Values estimated by a neural network for real and hypothetical materials

## MoIr on BeTe(110)
ML-DFT-r2SCAN results
interfacial energy σ: 1.53 J/m^2

## Zr3In–O-terminated diamond(100) interface
ML-DFT-r2SCAN results
interfacial energy σ: -5.98 J/m^2